Rough figures, taken from calculations and perturbed at random

Calculations on vacancy-assisted S on N sites (with V_N) [+2] in BN [F-43m] (zinc-blende) with approximate r2SCAN yield a hopping barrier for long-range diffusion (in all three dimensions) of 7.31 eV.
Calculations on Au(i) carrying total charge +1 in GeO2 (α-quartz) with approximate r2SCAN yield an activation energy for migration (along [0 0 1]) of 0.7 eV.